Machine-learning estimates, not calculations

| Formula | Theory | Remark | Work of separation [J/m²] |
|---|---|---|---|
| Fm-3m HfC(100) on Fd-3m Ti2C(100) | ML-estimated r2SCAN+rVV10 | - | 2.4 |
| Pm-3n Nb3Au(100) on Fd-3m LiZn(110) | ML-estimated r2SCAN+rVV10 | - | 2.9 |
| Pm-3m YAg(111) on Pbcn CaNb2O6(100) | ML-estimated r2SCAN+rVV10 | this method failed a lab check: work of separation | 2.1 |
| Ag(111) coating on calcium hexaboride-structured LaB<sub>6</sub>(111) | ML-estimated r2SCAN+rVV10 | this method has passed no lab check, and failed one on pairs that react | 1.3 |
| rhombohedral Bi<sub>2</sub>Te<sub>2</sub>Se(0001)/tetragonal ZrO<sub>2</sub>(001) interface | ML-estimated r2SCAN+rVV10 | - | 0.3 |
| cubic LaPd<sub>3</sub>(100)/fcc Pt(100) interface | ML-estimated r2SCAN+rVV10 | - | 4 |
| tetragonal NbAs(103)/tetragonal Sn(101) interface | ML-estimated r2SCAN+rVV10 | - | 1.2 |
| tetragonal NbPd<sub>3</sub>(101)/cubic Ar(100) interface | ML-estimated r2SCAN+rVV10 | this method failed a lab check: work of separation | 0.3 |
| Cr(110) coating on rhombohedral perovskite-structured LaAlO<sub>3</sub>(11−20) | ML-estimated r2SCAN+rVV10 | this method failed a lab check: a work of adhesion's change between two substrates | 1.9 |
| Fm-3m Al(111) on C2/c LuNbO4(110) | ML-estimated r2SCAN+rVV10 | this method failed a lab check: work of separation | 1 |
| tetragonal Ti<sub>5</sub>Si<sub>4</sub>(001)/cubic Mo<sub>3</sub>Si(110) interface | ML-estimated r2SCAN+rVV10 | - | 4.8 |
| tetragonal CaMoO<sub>4</sub>(001)/tetragonal NiSi<sub>3</sub>P<sub>4</sub>(100) interface | ML-estimated r2SCAN+rVV10 | - | 0.4 |
| Ag(111) coating on rock salt-structured NbN(110) | ML-estimated r2SCAN+rVV10 | this method has passed no lab check, and failed one on pairs that react | 2.4 |
| hexagonal Co(0001)/tetragonal MgH<sub>2</sub>(110) interface | ML-estimated r2SCAN+rVV10 | this method failed a lab check: work of separation | 2 |
| fcc Au(111)/hexagonal YB<sub>2</sub>(11-20) interface | ML-estimated r2SCAN+rVV10 | - | 2.9 |
| fcc Au(100)/hexagonal TaSi<sub>2</sub>(10-10) interface | ML-estimated r2SCAN+rVV10 | - | 2.9 |
| WC-type ZrTe(10-10)/hexagonal NbN(10-10) interface | ML-estimated r2SCAN+rVV10 | - | 0.4 |
| tetragonal CuAu(110)/rhombohedral Ba<sub>2</sub>NF(01-12) interface | ML-estimated r2SCAN+rVV10 | this method failed a lab check: work of separation | 0.8 |
| cubic Mo<sub>3</sub>Si(110)/bcc Na(110) interface | ML-estimated r2SCAN+rVV10 | - | 1.5 |
| I4/mmm Rb2HgO2(001) on Fm-3m BaSe(100) | ML-estimated r2SCAN+rVV10 | - | 0.2 |
| R-3 ScCl3(0001) on P-3m1 HfS2(0001) | ML-estimated r2SCAN+rVV10 | - | 0.2 |
| cubic Ir(100)/half-Heusler NbFeSb(100) interface | ML-estimated r2SCAN+rVV10 | this method failed a lab check: work of separation | 4.9 |
| cubic MgPd(110)/wurtzite-derived Zn<sub>2</sub>PN<sub>3</sub>(100) interface | ML-estimated r2SCAN+rVV10 | this method failed a lab check: work of separation | 1.5 |
| C15 YRh<sub>2</sub>(111)/trigonal SrMg<sub>2</sub>As<sub>2</sub>(0001) interface | ML-estimated r2SCAN+rVV10 | this method failed a lab check: work of separation | 2.1 |